Machine-learning estimates, not calculations

ML-predicted r2SCAN+rVV10 gives P63/mmc Pt2B(0001) on Pbcn CaNb2O6(100) (remark: this method failed a lab check: work of separation) an interfacial work of separation of 0.8 J m⁻². ML-predicted r2SCAN+rVV10 gives Pnma Cr₃C₂(001) grown on Pm3̄m HfIr₃(110) an interfacial work of separation of 5.4 J m⁻². ML-predicted r2SCAN+rVV10 gives P6/mmm ThNi₂(101̄1) grown on Pm3̄n Nb₃Pt(100) an interfacial work of separation of 3.9 J m⁻². ML-predicted r2SCAN+rVV10 predicts that P21/c HfO2(10-1) on F-43m LiZnN(100) has an interfacial work of separation of 1.9 J m⁻². ML-predicted r2SCAN+rVV10 predicts that Fm3̄m La(111) grown on Fd3̄m Si(100) (remark: this method failed a lab check: work of separation) has an interfacial work of separation of 3 J m⁻². ML-predicted r2SCAN+rVV10 predicts that P3̄m1 Ag₂F(101̄0) grown on Fm3̄m Ag(110) has an interfacial work of separation of 1.7 J m⁻². ML-predicted r2SCAN+rVV10 gives Fm-3m Cu(110) on R-3m SrZrN2(10-14) (remark: this method failed a lab check: work of separation) an interfacial work of separation of 2 J m⁻². ML-predicted r2SCAN+rVV10 predicts that P6₃/mcm Nb₅N₆(0001) grown on R3̄m Bi₂Te₃(0001) (remark: this method failed a lab check: work of separation) has an interfacial work of separation of 1.5 J m⁻². ML-predicted r2SCAN+rVV10 predicts that Fm-3m Rb2PbCl6(100) on R-3m AgScO2(01-12) has an interfacial work of separation of 0.4 J m⁻². ML-predicted r2SCAN+rVV10 predicts that R3m GeTe(112̄0) grown on R3̄m KYS₂(101̄4) has an interfacial work of separation of 0.5 J m⁻². ML-predicted r2SCAN+rVV10 predicts that Cmcm ZrSi₂(010) grown on P4₂/mnm MgF₂(100) (remark: this method failed a lab check: work of separation) has an interfacial work of separation of 0.7 J m⁻². ML-predicted r2SCAN+rVV10 gives P6₃/mmc C(0001) grown on Pm3̄m HoTl(110) an interfacial work of separation of 0.8 J m⁻². ML-predicted r2SCAN+rVV10 predicts that P6̄2m Pt₂Ge(101̄1) grown on P3̄m1 SiTe₂(0001) has an interfacial work of separation of 1.5 J m⁻². ML-predicted r2SCAN+rVV10 predicts that P63/mmc Ta3AlC2(0001) on Pm-3m VRh3(110) has an interfacial work of separation of 5.7 J m⁻². ML-predicted r2SCAN+rVV10 predicts that F4̄3m TbNiSb(100) grown on P4/nmm BaHBr(001) has an interfacial work of separation of 0.8 J m⁻². ML-predicted r2SCAN+rVV10 gives Fd3̄m HfW₂(111) grown on P3̄m1 MgAl₂C₂(101̄1) (remark: this method failed a lab check: work of separation) an interfacial work of separation of 2.8 J m⁻². ML-predicted r2SCAN+rVV10 predicts that I4/mmm Ca₄P₂O(001) grown on Amm2 BaTiO₃(100) has an interfacial work of separation of 1.6 J m⁻². ML-predicted r2SCAN+rVV10 gives P6₃/mmc Mg(101̄1) grown on Fm3̄m Al(100) an interfacial work of separation of 1.7 J m⁻². ML-predicted r2SCAN+rVV10 gives Pnma NiSi(001) grown on P4/nmm ZrS(001) an interfacial work of separation of 1.2 J m⁻². ML-predicted r2SCAN+rVV10 gives R3̄m Sr₂NI(0001) grown on R3̄c Al₆Ge₅(112̄0) an interfacial work of separation of 0.5 J m⁻². ML-predicted r2SCAN+rVV10 gives Fd3̄m YRh₂(100) grown on P6₃/mmc CrSb(101̄0) an interfacial work of separation of 2.9 J m⁻². ML-predicted r2SCAN+rVV10 predicts that Pm3̄n Nb₃Au(100) grown on I4/mcm Ba₃SiO₅(112) (remark: this method failed a lab check: work of separation) has an interfacial work of separation of 1.2 J m⁻². ML-predicted r2SCAN+rVV10 gives P6/mmm NbAu2(10-10) on P4/mbm Hf3Ge2(110) an interfacial work of separation of 4.3 J m⁻². ML-predicted r2SCAN+rVV10 gives Im3̄m Na(111) grown on P6₃/m Si₃N₄(101̄0) (remark: this method failed a lab check: work of separation) an interfacial work of separation of 1.7 J m⁻².